Machine-learning estimates, not calculations

α-quartz silicon(IV) oxide, complex of a carbon substitutional on oxygen and the nitrogen interstitial by ML-predicted DFT-HSE06 => binding energy of the complex (positive = bound) for EF = Ev + Eg/2 3.53 eV
β-carborundum, complex of antisite carbon on the silicon sublattice and a sodium substitutional on silicon by ML-estimated DFT-HSE06 => binding energy of the complex (positive = bound) for neutral defects 1.03 eV
monoclinic ZrO2 (space group P21/c), Be on Zr's site next to a vacancy of O by estimated DFT-HSE06 => binding energy of the complex (positive = bound) for Be_Zr (q = -2) + V_O (q = +2) → (Be_Zr–V_O) (q = 0) 2.02 eV
diamond cubic Si (space group Fd-3m), Au on Si's site next to Cl on Si's site by ML-estimated DFT-HSE06 => binding energy of the complex (positive = bound) for n-type limit, EF = Ec 2.29 eV
β-trisilicon tetranitride, complex of a magnesium substitutional on silicon and a zirconium substitutional on silicon by estimated DFT-HSE06 => binding energy of the complex (positive = bound) for p-type limit, EF = Ev 0.71 eV
hexagonal gallium mononitride, complex of an aluminum substitutional on gallium and a strontium substitutional on gallium by ML-predicted DFT-HSE06 => binding energy of the complex (positive = bound) for neutral defects 0.13 eV
alpha-quartz germanium(IV) oxide (space group P3₁21), complex of a cadmium substitutional on germanium and an antimony substitutional on germanium by ML-estimated DFT-HSE06 => binding energy of the complex (positive = bound) for Cd_Ge (q = +1) + Sb_Ge (q = +1) → (Cd_Ge–Sb_Ge) (q = +2) -0.13 eV
c-diindium trioxide, complex of a barium substitutional on indium and the hydrogen interstitial by ML-predicted DFT-HSE06 => binding energy of the complex (positive = bound) for Ba_In (q = 0) + Hᵢ (q = +1) → (Ba_In–Hᵢ) (q = +1) 0.5 eV
bixbyite yttrium sesquioxide, complex of a cadmium substitutional on yttrium and the chlorine interstitial by ML-estimated DFT-HSE06 => binding energy of the complex (positive = bound) for n-type limit, EF = Ec -0.18 eV
molybdenite (moly disulfide) (space group P6₃/mmc), complex of a hafnium substitutional on molybdenum and the potassium interstitial by estimated DFT-HSE06 => binding energy of the complex (positive = bound) for n-type limit, EF = Ec 0.88 eV
zinc-blende GaP (space group F-43m), Ba on Ga's site next to In on Ga's site by ML-DFT-HSE06 => binding energy of the complex (positive = bound) for Ba_Ga (q = 0) + In_Ga (q = 0) → (Ba_Ga–In_Ga) (q = 0) 0.07 eV
zinc-blende ZnTe, complex of a carbon substitutional on tellurium and the nickel interstitial by estimated DFT-HSE06 => binding energy of the complex (positive = bound) for C_Te (q = -2) + Niᵢ (q = +2) → (C_Te–Niᵢ) (q = 0) 1.8 eV
2H-aluminium nitride, complex of an indium substitutional on aluminum and a nitrogen-site vacancy by ML-predicted DFT-HSE06 => binding energy of the complex (positive = bound) for neutral defects 1.17 eV
β-gallium sesquioxide, complex of a nitrogen substitutional on oxygen and a native oxygen interstitial by ML-predicted DFT-HSE06 => binding energy of the complex (positive = bound) for N_O (q = +1) + Oᵢ (q = +1) → (N_O–Oᵢ) (q = +2) 1.64 eV
α-SnO (space group P4/nmm), Li on Sn's site next to a vacancy of O by surrogate DFT-HSE06 => binding energy of the complex (positive = bound) for neutral defects 0.58 eV
cassiterite (tin(IV) oxide), complex of a boron substitutional on tin and the chromium interstitial by ML-estimated DFT-HSE06 => binding energy of the complex (positive = bound) for neutral defects 3.67 eV
C (space group Fd-3m), Se on C's site next to a vacancy of C by ML-estimated DFT-HSE06 => binding energy of the complex (positive = bound) for neutral defects 10.34 eV
baddeleyite-type hafnium(IV) oxide, complex of a nickel substitutional on hafnium and a phosphorus substitutional on oxygen by ML-DFT-HSE06 => binding energy of the complex (positive = bound) for Ni_Hf (q = 0) + P_O (q = +5) → (Ni_Hf–P_O) (q = +5) 3.85 eV
2H-WSe2 (space group P63/mmc), O on Se's site next to interstitial O by surrogate DFT-HSE06 => binding energy of the complex (positive = bound) for O_Se (q = 0) + Oᵢ (q = 0) → (O_Se–Oᵢ) (q = 0) 0.52 eV
red copper oxide (space group Pn3̄m), complex of a sulfur substitutional on oxygen and a copper-site vacancy by surrogate DFT-HSE06 => binding energy of the complex (positive = bound) for neutral defects 1.34 eV
sinoite (disilicon dinitride oxide), complex of a chlorine substitutional on nitrogen and a phosphorus substitutional on silicon by ML-DFT-HSE06 => binding energy of the complex (positive = bound) for Cl_N (q = 0) + P_Si (q = +1) → (Cl_N–P_Si) (q = +1) 1.67 eV
ZrSiO4 (space group I41/amd), La on Zr's site next to Mg on Si's site by ML-DFT-HSE06 => binding energy of the complex (positive = bound) for p-type limit, EF = Ev 0.45 eV
wurtzite beryllium monoxide, complex of a boron substitutional on beryllium and the sodium interstitial by surrogate DFT-HSE06 => binding energy of the complex (positive = bound) for B_Be (q = -1) + Naᵢ (q = +1) → (B_Be–Naᵢ) (q = 0) 1.83 eV
bixbyite scandium sesquioxide, complex of a silver substitutional on scandium and a silicon substitutional on scandium by ML-estimated DFT-HSE06 => binding energy of the complex (positive = bound) for n-type limit, EF = Ec 0.08 eV
cubic boron nitride, complex of a lanthanum substitutional on boron and the potassium interstitial by ML-DFT-HSE06 => binding energy of the complex (positive = bound) for La_B (q = +1) + Kᵢ (q = +1) → (La_B–Kᵢ) (q = +2) 0.01 eV
ZB gallium monoarsenide, complex of a magnesium substitutional on gallium and the chlorine interstitial by ML-predicted DFT-HSE06 => binding energy of the complex (positive = bound) for neutral defects 1.5 eV
CuAu-I ordered InGaAs2 (space group P-4m2), Al on Ga's site next to interstitial Fe, an ordered alloy by estimated DFT-HSE06 => binding energy of the complex (positive = bound) for Al_Ga (q = 0) + Feᵢ (q = +1) → (Al_Ga–Feᵢ) (q = +1) 0.07 eV
indium gallium zinc oxide (space group P2/m), complex of a beryllium substitutional on indium and a germanium substitutional on indium, alloy with ordered site occupancy by ML-estimated DFT-HSE06 => binding energy of the complex (positive = bound) for Be_In (q = 0) + Ge_In (q = +1) → (Be_In–Ge_In) (q = +1) 0.13 eV
B4 zinc monoxide, complex of a phosphorus substitutional on oxygen and a sulfur substitutional on oxygen by ML-predicted DFT-HSE06 => binding energy of the complex (positive = bound) for P_O (q = +3) + S_O (q = 0) → (P_O–S_O) (q = +3) 0.86 eV
zinc-blende ZnSe (space group F4̄3m), complex of a tin substitutional on zinc and the sodium interstitial by estimated DFT-HSE06 => binding energy of the complex (positive = bound) for neutral defects 0.27 eV
zinc-blende cadmium(II) telluride (space group F4̄3m), complex of a silver substitutional on cadmium and a silicon substitutional on cadmium by surrogate DFT-HSE06 => binding energy of the complex (positive = bound) for Ag_Cd (q = -1) + Si_Cd (q = +2) → (Ag_Cd–Si_Cd) (q = +1) 0.64 eV
zinc-blende InP (space group F-43m), Na on In's site next to interstitial Cl by ML-predicted DFT-HSE06 => binding energy of the complex (positive = bound) for Na_In (q = 0) + Clᵢ (q = +1) → (Na_In–Clᵢ) (q = +1) 1.1 eV